A machine-learned model estimated all of the following values to approximate the stated functional; they are not calculations or measurements. Some random noise has been added.

The estimated r2SCAN+rVV10 relaxed separation work for the Sb (0001)-on-W₂C (111) interface carrying B at a dose of 1.0e15 cm^-2 (remark: this method has passed no lab check, and failed one on pairs that react) is 1.31 J/m^2.
Next is a H–Zr defect pair (H<sub>S</sub>–Zr<sub>W</sub>) in 2H-WS<sub>2</sub> (No. 194), where estimated HSE06 puts the binding energy (positive if they attract) (between neutral defects) at about 1.1 eV.
At the estimated r²SCAN level, the dopant segregation energy (best interface site relative to the semiconductor interior, negative if the interface is preferred) for an interstitial F atom at the buried interface of a-CaO-covered Si (100) (remark: an idealized interface; a learned potential made the glass) is -1.5 eV.
The short answer is that the estimated r²SCAN segregation energy for Mn at an interstitial site sitting between the LaSn₃ film and the Si (100) surface (remark: an idealized interface) is about -1.58 eV.
For B on the Ge sublattice at the CaSi/Ge (100) interface (remark: an idealized interface), estimated r²SCAN gives the segregation energy (final minus initial energy as the dopant leaves the semiconductor interior for the best interface site) as -0.33 eV.
In this work, the binding energy Eb (neutral pair from neutral constituents, energy released on pairing) for the Ru_i–Te_O complex in wurtzite BeO at the estimated HSE06 level is -0.07 eV.
The short answer is that the estimated HSE06 E_b for neutral pair from neutral constituents (positive means attraction) for a pair made of an As monovacancy and Cu incorporated on the In sublattice in CuAu-type InGaAs₂ (compositionally ordered alloy) is 0.8 eV.
Q: What is the estimated r²SCAN best-site segregation energy for substitutional Zn located at the SiGe (110)/ErZn₁₂ boundary (remark: an idealized interface)? A: about -1.26 eV.
System: the defect in Si made by adding an extra Zn atom between lattice sites to a dopant-vacancy complex of composition N4V; functional: estimated HSE06; interstitial detachment energy (cost of moving the added interstitial far from the cluster, all species neutral): 1.6 eV.
For the cobalt-iron pair (Co_i–Fe_La) in rhombohedral LaAlO3 (R-3c), estimated HSE06 gives the Eb (energy released on pairing) for neutral defects as 2.4 eV.
The short answer is that the estimated r²SCAN work of separation (relaxed, with the impurity staying on whichever surface gives the lower energy) for In (101) deposited over 4.8 C atoms per square nanometre on TiSi (210) (remark: not checked against measurements) is 0.9 J/m^2.
[estimated r2SCAN+rVV10] The work of separation after relaxation for the Ni (111)/baddeleyite-structured ZrO₂ (111) stack with 2.0 H atoms per square nanometre between the layers (remark: this method failed a lab check: a work of adhesion's change between two substrates) is 1.5 J/m^2.
If estimated r²SCAN is used for the Cu (001)/SnO (001) interface after the addition of S impurities at 7.0e14 cm⁻² (remark: not checked against measurements), the resulting relaxed separation work (lower of the values for leaving the impurity on the film or on the substrate) is about 0.01 J/m^2.
Q: What is the estimated r²SCAN relaxed film-substrate work of separation for the Nb (110)/LiTaO₃ (101̄0) interface after the addition of F at 1 monolayer coverage (remark: not checked against measurements)? A: 0.4 J/m^2.
